Estimated by a model fitted to DFT

ML-estimated r²SCAN+rVV10 run on orthorhombic InS(010) deposited on orthorhombic SnS(100) finished: separation work = 0.43 J/m2
ML-estimated r²SCAN+rVV10 run on hexagonal C(0001) deposited on monoclinic V₂O₅(001) (remark: this method failed a lab check: work of separation) finished: separation work = 0.32 J/m2
ML-estimated r²SCAN+rVV10 run on cubic LaSn₃(111) deposited on tetragonal HfSiS(001) finished: separation work = 0.61 J/m2
ML-estimated r²SCAN+rVV10 run on cubic Ta₃Al₂C(100) deposited on cubic ZrRu(100) finished: separation work = 5.6 J/m2
ML-estimated r²SCAN+rVV10 run on Aem2 Ta3S2(010) on Fm-3m Pt(111) finished: separation work = 1.4 J/m2
ML-estimated r²SCAN+rVV10 run on tetragonal In(001) deposited on cubic CdSe(100) (remark: this method failed a lab check: work of separation) finished: separation work = 0.67 J/m2
ML-estimated r²SCAN+rVV10 run on orthorhombic GdAlO₃(001) deposited on cubic ZnTe(110) finished: separation work = 0.62 J/m2
ML-estimated r²SCAN+rVV10 run on cubic PrCd(110) deposited on tetragonal Zr₃Si(100) finished: separation work = 2.49 J/m2
ML-estimated r²SCAN+rVV10 run on I4/mcm Nb5Ge3(110) on Im-3m Li(111) finished: separation work = 2.27 J/m2
ML-estimated r²SCAN+rVV10 run on cubic Ca₃BiN(110) deposited on cubic KMgF₃(110) finished: separation work = 0.59 J/m2
ML-estimated r²SCAN+rVV10 run on hexagonal Ta₂AlC(0001) deposited on hexagonal SrIn₂P₂(0001) (remark: this method failed a lab check: work of separation) finished: separation work = 2.71 J/m2
ML-estimated r²SCAN+rVV10 run on Cu(111) on Al-ended Ti2AlC(0001) (211 MAX structure) (remark: this method has passed no lab check, and failed one on pairs that react) finished: ideal work of separation (W_sep) = 3.21 J/m2
ML-estimated r²SCAN+rVV10 run on tetragonal V₃S(110) deposited on hexagonal Ru(10-10) finished: separation work = 4.87 J/m2
ML-estimated r²SCAN+rVV10 run on cubic BaMoO₃(110) deposited on tetragonal CuAlSe₂(101) (remark: this method failed a lab check: work of separation) finished: separation work = 0.86 J/m2
ML-estimated r²SCAN+rVV10 run on Pm-3m RuAl(111) on Fm-3m Cu(100) finished: separation work = 3.63 J/m2
ML-estimated r²SCAN+rVV10 run on hexagonal WN(0001) deposited on orthorhombic TaIrTe₄(001) finished: separation work = 1.61 J/m2